Predictions of a model fitted to DFT for possibly hypothetical materials (not simulated directly):

ML-DFT (r2SCAN) run on LaCO3 [R3m] finished: CBM effective mass = 3 mₑ
ML-r²SCAN+U run on ZnCoCr4O8 [F-43m] finished: CBM effective mass = 1.7 mₑ